Crystal; Symmetry; Theory; Result
monoclinic As3Be5P2Rb5; C2, no. 5; ML-DFT (r2SCAN); optical dielectric constant calculated with r2SCAN 5.34
hexagonal Gd2Se5Sn; P63/m, no. 176; ML-HSE06, on the structure from r2SCAN+U; optical permittivity ε_opt 9.0
monoclinic BiO9P3; Cc, no. 9; ML-DFT (r2SCAN); optical permittivity ε_opt 2.89
triclinic Cs8K7PoRbTe7; P-1, no. 2; ML-hybrid DFT (HSE06); optical permittivity ε_opt 3.71
orthorhombic AsBaMgSbSr; Cmc21, no. 36; ML-r2SCAN and r2SCAN+rVV10; optical permittivity ε_opt 8.2
orthorhombic Br9Na5Sr2; Aem2, no. 39; ML-DFT (r2SCAN); optical permittivity ε_opt 2.87
monoclinic CuGdLaO6Ti; Pc, no. 7; ML-HSE06, on the structure from r2SCAN+U; optical permittivity ε_opt 4.98
CaCr2O4; I41/a; ML-DFT (r2SCAN); optical permittivity ε_opt 4.73
tetragonal Ag2CdIn2S5; I-42d, no. 122; ML-DFT (r2SCAN); optical dielectric constant calculated with r2SCAN 6.50
triclinic B6CeInO18Sr6; P-1, no. 2; ML-r2SCAN+U and HSE06; optical permittivity ε_opt 2.99
trigonal As3K3O8; P-3m1, no. 164; ML-HSE06, on the structure from r2SCAN; optical permittivity ε_opt 2.63
tetragonal CsInTe2; I4/mcm, no. 140; ML-hybrid DFT (HSE06); optical permittivity ε_opt 5.99